Machine-learning estimates, not calculations

cuprite red copper oxide, potassium–sodium defect pair (K$_{\mathrm{Cu}}$–Na$_{\mathrm{Cu}}$) / ML-HSE / E$_{bind}$ for E$_F$ at the VBM (> 0 is attractive) 0.04 eV
monoclinic zirconium(IV) oxide [P2$_1$/c, no. 14], sulfur–nickel defect pair (S$_{\mathrm{O}}$–Ni$_{\mathrm{i}}$) / ML-HSE / E$_{bind}$ for (S$_{\mathrm{O}}$–Ni$_{\mathrm{i}}$)$^{2-}$ from S$_{\mathrm{O}}^{0}$ + Ni$_{\mathrm{i}}^{2-}$ (> 0 is attractive) 0.71 eV
GaN (gallium mononitride), tantalum–gallium defect pair (Ta$_{\mathrm{Ga}}$–Ga$_{\mathrm{i}}$) / ML-HSE / E$_{bind}$ for neutral pair from neutral constituents (> 0 is attractive) 1.55 eV
tungstenite (tungsten(IV) sulfide) [P6$_3$/mmc, no. 194], aluminum–magnesium defect pair (Al$_{\mathrm{W}}$–Mg$_{\mathrm{W}}$) / ML-predicted HSE / E$_{bind}$ for (Al$_{\mathrm{W}}$–Mg$_{\mathrm{W}}$)$^{-}$ from Al$_{\mathrm{W}}^{-}$ + Mg$_{\mathrm{W}}^{0}$ (> 0 is attractive) 0.79 eV
InGaZnO$_4$ (indium gallium zinc oxide) [P2/m, no. 10], aluminum–gallium defect pair (Al$_{\mathrm{Ga}}$–Ga$_{\mathrm{Zn}}$), ordered alloy structure / ML-predicted HSE / E$_{bind}$ for E$_F$ at midgap (> 0 is attractive) 0.02 eV
C-type scandium sesquioxide, gallium–lithium defect pair (Ga$_{\mathrm{Sc}}$–Li$_{\mathrm{i}}$) / ML-estimated HSE / E$_{bind}$ for (Ga$_{\mathrm{Sc}}$–Li$_{\mathrm{i}}$)$^{2+}$ from Ga$_{\mathrm{Sc}}^{+}$ + Li$_{\mathrm{i}}^{+}$ (> 0 is attractive) 0.15 eV
β-gallium sesquioxide [C2/m, no. 12], hafnium–antimony defect pair (Hf$_{\mathrm{Ga}}$–Sb$_{\mathrm{Ga}}$) / estimated HSE / E$_{bind}$ for E$_F$ at midgap (> 0 is attractive) -0.68 eV
cubic diindium trioxide, cadmium–indium defect pair (Cd$_{\mathrm{In}}$–In$_{\mathrm{O}}$) / ML-HSE / E$_{bind}$ for E$_F$ at midgap (> 0 is attractive) 2.91 eV
sinoite (disilicon dinitride oxide), lithium–vacancy defect pair (Li$_{\mathrm{Si}}$–V$_{\mathrm{O}}$) / ML-HSE / E$_{bind}$ for (Li$_{\mathrm{Si}}$–V$_{\mathrm{O}}$)$^{2-}$ from Li$_{\mathrm{Si}}^{2-}$ + V$_{\mathrm{O}}^{0}$ (> 0 is attractive) 2.38 eV
MgO [Fm-3m], P on Mg's site next to Ti on Mg's site / surrogate HSE / E$_{bind}$ for (P$_{\mathrm{Mg}}$–Ti$_{\mathrm{Mg}}$)$^{-}$ from P$_{\mathrm{Mg}}^{-}$ + Ti$_{\mathrm{Mg}}^{0}$ (> 0 is attractive) 1.19 eV
Si (elemental silicon), iron–nitrogen defect pair (Fe$_{\mathrm{i}}$–N$_{\mathrm{i}}$) / ML-HSE / E$_{bind}$ for (Fe$_{\mathrm{i}}$–N$_{\mathrm{i}}$)$^{+}$ from Fe$_{\mathrm{i}}^{+}$ + N$_{\mathrm{i}}^{0}$ (> 0 is attractive) 1.27 eV
anatase (titanium(IV) oxide), nickel–tellurium defect pair (Ni$_{\mathrm{Ti}}$–Te$_{\mathrm{O}}$) / ML-predicted HSE / E$_{bind}$ for E$_F$ at the CBM (> 0 is attractive) 0.67 eV